compound & method & unrelaxed separation energy per unit area [J m⁻²] \\
\hline
monolayer PdS2 on TiTe2 & ML-r2SCAN+rVV10 & 0.3 \\
1L MoSe2/RuO2(110) & ML-r2SCAN+rVV10 & 0.4 \\
1L SnO/Pd(111) & ML-r2SCAN+rVV10 & 2.3 \\
monolayer SnSe2 on Nb2CS2 & ML-r2SCAN+rVV10 & 0.3 \\